Neural-network predictions for materials that may not exist (not first-principles results):

| formula | symmetry | case | theory | remark | result |
|---|---|---|---|---|---|
| Fe3O2F4 | P42/mnm, #136 | - | ML-r2SCAN+U | without LO-TO splitting | highest optical phonon frequency at Γ 697 cm^-1 |
| ScCoRuGe | F-43m, #216 | - | ML-HSE | - | predicted band-gap energy 0.12 eV |
| Ca3Ga4Ag2 | P21 | - | ML-r²SCAN | - | plasma frequency ωp 3.08 eV |
| a-Ge0.77Ti0.23O2 | - | - | ML-r²SCAN | a learned potential made the glass | ε(0) 7.47 |
| InGaAs (In fraction 0.4375)/Al0.0625Ga0.9375As0.4375P0.5625 heterojunction on a (001) GaAs substrate | - | - | ML-HSE06 + spin-orbit coupling | this method failed a lab check | CBM of the second layer relative to the first layer 0.59 eV |
| film of I41md TaP(001) on R-3c Al2O3(0001) | - | - | ML-r2SCAN+rVV10 with HSE06 band edges | this method failed a lab check | ΦBn 3.43 eV |
| AcAl8Sn4Rh6W3 | Fmm2, #42 | - | ML-GGA-PBEsol | - | K0 144 GPa |
| (01-15) Na2SrSe2 surface | R-3m, #166 | - | ML-r2SCAN+rVV10 | - | ionization potential 4.58 eV |
| BLaO3/Si | - | - | ML-r2SCAN with hybrid band edges | a learned potential made the glass; this method failed a lab check | conduction band offset (CBO, the insulator relative to the semiconductor) 2.44 eV |
| BeAs2 | C2/c, #15 | oxygen-on-arsenic substitution | ML-r2SCAN with HSE06 band edges | further charges may be stable | (0/-) acceptor level above the valence band 0.35 eV |
| Cs2La2Sn2Se7 | P-3m1, #164 | - | ML-r2SCAN+rVV10 | - | conduction-band effective mass 0.50 m_0 |
| PdS2 monolayer in contact with VTe2 | - | - | ML-r2SCAN+rVV10 with HSE06 band edges | this method failed a lab check | ΦBn 0.89 eV |
| (210) Ni2RuInB surface | P4/mmm, #123 | - | ML-r²SCAN | - | surface formation energy 1.97 J/m2 |
| Au | P63/mmc, #194 | dilute-limit Y incorporation | ML-r²SCAN | - | impurity solution energy relative to its pure element -2.55 eV |
| a-ZnO-Y2O3-WO3 (25.4 mol% WO3 and 15.6 mol% Y2O3, balance ZnO) | - | - | ML-r2SCAN+rVV10 | a learned potential made the glass | ΔEf -2.43 eV per atom |
| (102) ordered Mg0.5Zn0.5Al2SnAs4 surface | C2, #5 | - | ML-r2SCAN+rVV10 | - | ionization potential 5.36 eV |
| Hf2WSN4 | Cmmm | Hf vacancy, in the growth that favours it most | ML-r2SCAN with HSE06 band edges | further charges may be stable | midgap formation energy 5.78 eV |
| amorphous Si8Te83Se9 | - | - | an ML model of a learned potential | - | density (d) 5.33 g/cm^3 |
| Cr2WTeO8 | Cmmm | (100) surface, from the bulk band edges | ML-HSE | - | ionization potential 7.42 eV |
| chalcopyrite BeGeN2 | - | dysprosium-on-germanium substitution | ML-HSE | further charges may be stable; 4f levels left out | (0/-) acceptor level above the valence band 0.88 eV |
| Nb3InB2 | P63/mmc, #194 | - | ML-r²SCAN | - | shear modulus of elasticity 115 GPa |
| amorphous Sn4Si90As6 | - | - | ML-r²SCAN | a learned potential made the glass | ε(0) 15.2 |
| RuMg | R-3, #148 | - | ML-r2SCAN+rVV10 | - | predicted band-gap energy 0.00 eV |
| C2/c SrGeO3(10-1) grown on Pnma Sr3SiO(100) | - | - | ML-r2SCAN+rVV10 | this method failed a lab check | interface separation energy 1.07 J/m2 |
| ZnSiAs2 | I-42d, #122 | antimony-on-arsenic substitution, in the growth limit that most favours this defect | ML-r2SCAN with HSE06 band edges | further charges may be stable | midgap formation energy 0.38 eV |
| (110) MgNi4As2 surface | P42/mnm, #136 | - | ML-r²SCAN | - | E_vac − EF 4.35 eV |
| Re3Pd on amorphous Al2O3 with 4.5 O/nm² between them | - | - | ML-r²SCAN | a learned potential made the glass | work of separation with slabs frozen at the interface geometry 1.87 J/m2 |
| Er3AsBiS | P-3m1, #164 | - | ML-r2SCAN+rVV10 | - | formation energy from the elements -1.66 eV per atom |
| KGaSn3 | I4mm, #107 | - | ML-r²SCAN | - | formation energy from the elements -0.14 eV per atom |
| (111) Sr2MnBeAl4Fe6 surface | C2/c, #15 | - | ML-r²SCAN | - | E_vac − EF 3.15 eV |
| (01-15) SrRu2O8 surface | R-3, #148 | - | ML-GGA-PBEsol | - | surface formation energy 0.15 J/m2 |
| SmMnPO | P4/nmm, #129 | - | ML-r²SCAN | - | hole effective mass 0.84 m_0 |